Estimates for ideal, clean interfaces

We ran ML-predicted r2SCAN+rVV10 on I$\bar{4}$2d AgGaTe$_{2}$(110) covered by C2/m As$_{2}$Te$_{3}$(201) and found that its work of separation W$_{sep}$ is 0.25 J/m².

We ran ML-predicted r2SCAN+rVV10 on F$\bar{4}$3m CuI(110) covered by I4/mcm Ta$_{2}$B(001) (remark: this method failed a lab check: work of separation) and found that its work of separation W$_{sep}$ is 1.75 J/m².

We ran ML-predicted r2SCAN+rVV10 on R$\bar{3}$m Sr$_{3}$P$_{2}$O$_{8}$(01$\bar{1}$5) covered by I$\bar{4}$2m Ag$_{2}$ZnSnS$_{4}$(103) and found that its work of separation W$_{sep}$ is 0.91 J/m².

When P4$_{2}$/nmc ZrO$_{2}$(100) covered by P2/c GdTaO$_{4}$(001) is calculated with ML-predicted r2SCAN+rVV10, the work of separation W$_{sep}$ is 1.63 J/m².

When F$\bar{4}$3m GaP(110) covered by Fm$\bar{3}$m KF(100) is calculated with ML-predicted r2SCAN+rVV10, the work of separation W$_{sep}$ is 0.27 J/m².

We ran ML-predicted r2SCAN+rVV10 on Pm$\bar{3}$m TmMg(100) covered by Pm$\bar{3}$m ThTe(100) and found that its work of separation W$_{sep}$ is 2.78 J/m².

We ran ML-predicted r2SCAN+rVV10 on Pnma LaYO$_{3}$(100) covered by Cmce LaOS(201) and found that its work of separation W$_{sep}$ is 1.23 J/m².

We ran ML-predicted r2SCAN+rVV10 on P2$_{1}$/c HfO$_{2}$(10$\bar{1}$) covered by P4$_{1}$32 Ta$_{3}$Al$_{2}$C(110) (remark: this method failed a lab check: work of separation) and found that its work of separation W$_{sep}$ is 2.3 J/m².

We ran ML-predicted r2SCAN+rVV10 on I4/mmm K$_{2}$MgH$_{4}$(001) covered by Im$\bar{3}$m W(100) (remark: this method failed a lab check: work of separation) and found that its work of separation W$_{sep}$ is 0.81 J/m².

When P-62m SrP(10-10) on I4/mmm CaO2(001) is calculated with ML-predicted r2SCAN+rVV10, the work of separation W$_{sep}$ is 1.94 J/m².

We ran ML-predicted r2SCAN+rVV10 on Cmcm Hf$_{3}$AlN(010) covered by P6$_{3}$/mmc Pt$_{2}$Si$_{3}$(0001) and found that its work of separation W$_{sep}$ is 4.02 J/m².

We ran ML-predicted r2SCAN+rVV10 on P6$_{3}$/mmc Nd(0001) covered by Fm$\bar{3}$m Ir(100) and found that its work of separation W$_{sep}$ is 4.49 J/m².

We ran ML-predicted r2SCAN+rVV10 on P2$_{1}$/m TiS$_{3}$(10$\bar{1}$) covered by P$\bar{6}$m2 WC(10$\bar{1}$0) (remark: this method failed a lab check: work of separation) and found that its work of separation W$_{sep}$ is 1.08 J/m².

When F$\bar{4}$3m AlP(100) covered by I4/mmm OsAl$_{2}$(001) is calculated with ML-predicted r2SCAN+rVV10, the work of separation W$_{sep}$ is 1.89 J/m².

When Fm$\bar{3}$m Cu(111) covered by Fm$\bar{3}$m Rh(111) is calculated with ML-predicted r2SCAN+rVV10, the work of separation W$_{sep}$ is 4 J/m².

When R$\bar{3}$m As(0001) covered by R3m NiS(11$\bar{2}$0) is calculated with ML-predicted r2SCAN+rVV10, the work of separation W$_{sep}$ is 0.42 J/m².